Machine-learning estimates, not calculations

monoclinic HfO2, F interstitial next to the Mo_Hf substitutional defect by ML-predicted HSE06 (remark: shallow levels aren't counted) → transition level above valence band (-1/-2) 4.7 eV
TaC, Pt_Ta–V_Ta pair, rock-salt by ML-predicted r2SCAN → migration barrier 4.49 eV
3C-SiC (F-43m), S in place of one Si atom beside O on the C site by ML-HSE06 (remark: shallow levels aren't counted) → +1/0 ionization level above the VBM 2.03 eV
wurtzite GaN, nearest-neighbor pair of a niobium atom occupying a gallium site and a fluorine atom occupying a nitrogen site by ML-predicted HSE06 → binding energy (positive if they attract) (F_N(0) + Nb_Ga(+1) → F_N–Nb_Ga(+1)) 0.83 eV
2H-MoS2 (P63/mmc), C on S's site next to interstitial vanadium (V, which isn't a vacancy) by estimated HSE → binding energy (positive if they attract) (C_S(-1) + vanadium_i(+2) → C_S–vanadium_i(+1)) 1.98 eV
β-Si3N4 (P63/m), one Si atom in place of a host N atom and a single Na interstitial side by side by ML-estimated HSE06 → binding energy (positive if they attract) (Fermi level at the conduction band's bottom) 0.62 eV
ZB GaAs, Cu on Ga's site next to Na on Ga's site by estimated HSE06 → binding energy (positive if they attract) (between neutral defects) 0.52 eV
monoclinic ZrO2, Te_O-Fe_i pair by ML-estimated HSE06 (remark: shallow levels aren't counted) → location of ε(+8/+7) above the valence band edge 0.04 eV
bixbyite Y2O3, complex of substitutional Ga on the Y sublattice and an extra, interstitial Na atom by surrogate HSE06 → complex binding energy, Ga_Y(-2) + Na_i(+1) → Ga_Y–Na_i(-1) 1.17 eV
bixbyite In2O3 (Ia-3), Cr at an interstitial site as a nearest neighbour of In occupying one O site by ML-predicted HSE06 → binding energy in the neutral charge state 1.95 eV
wurtzite AlN, La on Al's site next to S on N's site by ML-HSE06 → association energy for La_Al(0) + S_N(+1) → La_Al–S_N(+1) 0.05 eV
Hf0.5Zr0.5O2 in hafnia's polar orthorhombic form, with Hf and Zr in alternate (001) planes, Cd_Zr substitutional defect adjacent to As substituting for Hf by ML-HSE06 → binding energy of the -5 complex -0.43 eV
diamond, cobalt atom at an interstitial site next to an extra, interstitial iron atom by surrogate HSE06 → binding energy associated with Co_i(+1) + Fe_i(+1) → Co_i–Fe_i(+2) -0.59 eV
Ge (Fd-3m), Re(Ge) diffusing via V(Ge) [-1], diamond-cubic by estimated r2SCAN → migration barrier 1.83 eV
theta-Al2O3 (C2/m), La_Al-K_i pair by ML-estimated HSE06 → binding energy of the pair in charge state +1 0.23 eV
diamond cubic Si, F_i-Na_i pair by ML-HSE06 → binding energy for all-neutral constituents 1.5 eV